Estimated by a model fitted to DFT

K2UO4(001) on top of MgF2(100) was studied in estimated r2SCAN+rVV10, where its work of separation equals 0.28 J/m².

Within estimated r2SCAN+rVV10, Pb(111) on top of TaS2(0001) is found to have a work of separation of 0.92 J/m².